Crystal & Space group & Case & Functional & Remark & Result \\
\hline
TiSi on InGaP2(110) & - & - & ML-r2SCAN & - & specific interface energy γ$_i$ 0.69 J m-2 \\
cubic Ni$_{16}$S$_7$ & I-43m & sulfur hopping between interstitial positions, path: the easiest & ML-r²SCAN on a learned potential's paths & - & diffusion barrier 0.90 eV \\
monoclinic BaRh$_2$O(PO$_4$)$_2$ & C2 & vacancy-mediated barium self-diffusion, ion charge: 2, path: the easiest & ML-r²SCAN+U on a learned potential's paths & - & diffusion barrier 2.21 eV \\
amorphous Si$_{0.47}$Ca$_{0.34}$W$_{0.19}$O$_{0.78}$N$_{0.72}$ & - & - & ML-r2SCAN & a learned potential made the glass & static dielectric constant 11.3 \\
amorphous Si$_{0.8}$Ta$_{0.17}$Sc$_{0.03}$O$_{1.72}$N$_{0.23}$ & - & - & ML-r2SCAN & a learned potential made the glass & predicted electronic gap counting tail states 2.98 eV \\
trigonal CrGeTe$_6$As$_4$Se$_3$ & P-3m1 & - & ML-r²SCAN+rVV10 & - & bulk elastic modulus 36.7 GPa \\
monoclinic Ag$_2$ZrTe$_2$S & C2/m & - & ML-r2SCAN & - & predicted VBM–CBM gap 0.60 eV \\
orthorhombic Sc$_5$ZrN$_4$ & F222 & - & ML-r²SCAN+rVV10 & - & predicted VBM–CBM gap 0.00 eV \\
amorphous Bi54Zr34Nb12 oxide & - & - & ML-r²SCAN+rVV10 & a learned potential made the glass & Young's modulus E 69 GPa \\
rhombohedral ScSb$_3$S$_6$ & R-3m & vacancy-mediated sulfur self-diffusion, ion charge: -2, path: the easiest & ML-HSE06 on a learned potential's paths & - & diffusion barrier 0.89 eV \\
orthorhombic Ca$_5$Al$_2$P$_6$ & Pbam & Si$_\text{P}$ & ML-HSE06 & further charges may be stable & transition level ε(+1/0) measured from the VBM 0.15 eV \\
Pm-3m PrCd(100) on P-4m2 HgCdTe2(001) [zincblende (100)] & - & - & ML-r²SCAN+rVV10 with HSE06 band edges & this method failed a lab check; 4f levels left out & n-type Schottky barrier height -0.38 eV \\
Mg2AgSb & Pnma & (010) surface & ML-r²SCAN+D4 & - & specific surface energy 0.60 J m-2 \\
YGa$_2$ contact to Ge(100) & - & - & ML-r2SCAN & - & specific interface energy γ$_i$ 0.34 J m-2 \\
Nb3Ir2Pt & P4/mmm & - & ML-r2SCAN & - & shear modulus of elasticity 114 GPa \\
tetragonal Rh$_3$Pd$_2$Be$_3$ & P4/mmm & - & ML-LDA & - & bulk elastic modulus 239 GPa \\